* AgMg(110) on BaF2(111) (fluorite structure): ML-r2SCAN+rVV10 (remark: this method failed a lab check) work of separation 0.56 J/m²
* junction between CaxPb1−xHfO3 (x = 0.5) and BaxSr1−xHfO3 (x = 0.5) grown on BaSnO3(001): an ML model of a dielectric-dependent hybrid + spin-orbit coupling (remark: this method failed a lab check) hole barrier from the first layer into the second 1.34 eV